compound  method  remark  result
Si/SiGe (65.625% Ge) interface, strained to Si0.25Ge0.75 (001)  ML-HSE06 + SOC  this method failed a lab check  E_v(Si) - E_v(Si0.34375Ge0.65625) -0.3 eV
InAsSb (6.25% Sb)/AlSb interface, strained to GaSb (110)  ML-HSE06 + SOC  this method failed a lab check  E_v(InAs0.9375Sb0.0625) - E_v(AlSb) -0.2 eV